Estimates, from a fitted model

# ML-estimated band-gap energy [eV]; ML-estimated linear thermal expansion coefficient [10⁻⁶/K]; ML-estimated Debye temperature [kelvins]; ML-estimated formation enthalpy [eV/atom]; ML-estimated bulk modulus [gigapascals]
KDyTe6P2, 1.20 20.5 140 -0.63 20.2
K0.05YbAg0.95Se2, 1.24 15.5 190 -1.28 62
InRbTe2, 1.88 25.9 140 -0.81 17.4
AgNdO2, 3.40 4.6 260 -2.37 101
CdMnLa2O6, 1.96 10.5 360 -2.80 150
Cr1.5In1.5Se4, 0.84 10.4 210 -0.66 47.8
Cs2Se, 3.26 34.9 110 -1.32 13.8
CuSr2Te2Br2, 1.24 20.5 170 -1.58 32.4